{"compound": "Sr5ZrGeP2O14", "space_group": "P-1", "method": "ML-DFT-r2SCAN", "remark": "without LO-TO splitting", "highest-frequency Γ mode without LO–TO splitting [cm⁻¹]": 1032}
{"compound": "TiP2O6", "space_group": "C2/m", "method": "ML-r2SCAN+U", "remark": "without LO-TO splitting", "highest-frequency Γ mode without LO–TO splitting [cm⁻¹]": 1200}
{"compound": "KScO2", "space_group": "I-42d", "method": "ML-PBE0", "remark": "without LO-TO splitting", "highest-frequency Γ mode without LO–TO splitting [cm⁻¹]": 692}
{"compound": "In10Te6AsP5", "space_group": "Imm2", "method": "ML-r2SCAN+rVV10", "remark": "without LO-TO splitting", "highest-frequency Γ mode without LO–TO splitting [cm⁻¹]": 335}
{"compound": "Mn3Bi", "space_group": "P63/mmc", "method": "ML-DFT-r2SCAN", "remark": "without LO-TO splitting", "highest-frequency Γ mode without LO–TO splitting [cm⁻¹]": 216}
{"compound": "Sr3LuNbRu3O18", "space_group": "P1", "method": "ML-DFT-HSE06", "remark": "without LO-TO splitting", "highest-frequency Γ mode without LO–TO splitting [cm⁻¹]": 924}
{"compound": "MgMn3InO8", "space_group": "P1", "method": "ML-r2SCAN+U", "remark": "without LO-TO splitting", "highest-frequency Γ mode without LO–TO splitting [cm⁻¹]": 687}
{"compound": "MgMnFe4Te5Se5", "space_group": "R-3m", "method": "ML-r2SCAN+rVV10", "remark": "without LO-TO splitting", "highest-frequency Γ mode without LO–TO splitting [cm⁻¹]": 266}
{"compound": "La6W7O30", "space_group": "R-3", "method": "ML-r2SCAN+U", "remark": "without LO-TO splitting", "highest-frequency Γ mode without LO–TO splitting [cm⁻¹]": 920}
{"compound": "Na2Ga2Co2Cu7F18", "space_group": "P-31c", "method": "ML-r2SCAN+U", "remark": "without LO-TO splitting", "highest-frequency Γ mode without LO–TO splitting [cm⁻¹]": 559}
{"compound": "Pt3Cr2S2", "space_group": "I213", "method": "ML-DFT-r2SCAN", "remark": "without LO-TO splitting", "highest-frequency Γ mode without LO–TO splitting [cm⁻¹]": 368}
{"compound": "Gd2Mg9Cr6BO3F39", "space_group": "P-1", "method": "ML-DFT-r2SCAN", "remark": "without LO-TO splitting", "highest-frequency Γ mode without LO–TO splitting [cm⁻¹]": 891}